Machine-learning estimates, not calculations

* Fm3̄m Au(111)/P3̄1m Ta₂N(101̄0) interface: estimated r2SCAN+rVV10 interface separation energy 3.15 J/m²